Estimates, from a fitted model

# ML-estimated fundamental gap [eV]; ML-estimated enthalpy of formation [eV/atom]; ML-estimated Debye temperature [kelvins]; ML-estimated high-frequency permittivity; ML-estimated average volume per atom [Å³]
Ce₂MnO₆Sr is 2.0, -3.3, 400, 4.96, 13.40
Al₂AsO₈V is 4.0, -2.5, 470, 2.82, 13.61
C₂Ca₆CoN₁₁Zn₆ is 2.3, -0.67, 400, 4.88, 13.76
Hg₀.₈Zn₀.₂S is 1.1, -0.38, 180, 7.8, 23.9
Tl₂TeS₀.₂Se₂.₈ is 1.2, -0.20, 120, 10.7, 30.0
V₀.₉W₀.₁O₂ is 0.75, -2.5, 560, 7.5, 10.52
Cu₂Se₄Si₃ is 1.8, -0.35, 260, 9.0, 21.3
Ca2Mo2O9 is 4.2, -2.6, 390, 3.80, 13.09
Ag₁.₆₂Cu₁.₃₈PS₄ is 2.4, -0.34, 250, 6.6, 19.44
HgS₅Sr₂ is 2.4, -1.3, 230, 5.4, 25.0
La₀.₉₅Pr₀.₀₅Cd₃P₃ is 0.71, -0.62, 270, 12.3, 23.9
B₂Ca₀.₃Cu₀.₇MnO₅ is 2.5, -2.3, 540, 3.50, 10.02
MnMgN2 is 1.4, -0.78, 730, 9.2, 9.50
InCuSe2.65 is 0.9, -0.45, 200, 8.9, 24.1
yttrium oxybromide is 5.8, -3.3, 260, 3.88, 20.2
Mg3La2B4O12 is 6.8, -3.2, 540, 3.13, 10.74
Li3.97Fe1.03TeO6 is 2.5, -1.9, 550, 3.84, 9.48
PrAg₀.₅Cu₀.₅S₂ is 2.1, -1.6, 280, 7.7, 21.1
CsNdTiS4 is 2.0, -1.9, 220, 5.4, 27.6
Ga0.68Cu0.5Se3.32 is 1.4, -0.35, 210, 8.7, 24.7
Al2CrSiAg3Se8 is 1.7, -0.64, 200, 6.6, 23.6
InZnAsO is 1.0, -0.9, 270, 8.7, 19.12
AgBMo₂O₈ [C2/m, monoclinic] is 2.5, -1.9, 300, 4.68, 12.57
Ca0.15Sr0.85H2 is 3.8, -0.60, 380, 3.86, 14.43